Machine-learning estimates, not calculations

Formula & Theory & Work of separation [J m⁻²] \\
\hline
BaTiF₆(10-10)/MgTe₂(100) stack & estimated r2SCAN+rVV10 & 0.42 \\